ML estimates for known or invented materials (not calculations).

[ML-r2SCAN] monoclinic Cu3Ta2O8 [C2/c, #15]: m_h* = 9.0 m0